| compound | space group | case | method | remark | result |
|---|---|---|---|---|---|
| a-Hf0.87Se0.08Ge0.05 | - | - | ML-r2SCAN+rVV10 | a learned potential made the glass | formation energy -0.17 eV/atom |
| amorphous hafnium aluminum oxynitride (Al/(Hf+Al) = 0.24, N/(N+O) = 0.07) | - | - | ML-r2SCAN+rVV10 | a learned potential made the glass | formation energy -3.47 eV/atom |
| In2SiSb3As3Se13 | R3m | - | ML-r²SCAN | - | mean linear thermal expansion at 300 K 16.1 ppm/K |
| Ag3SbS4 | P-43n | Ag migration by the interstitial mechanism, charge: 1, path: the easiest | ML-HSE06 on a learned potential's paths | - | migration barrier 0.15 eV |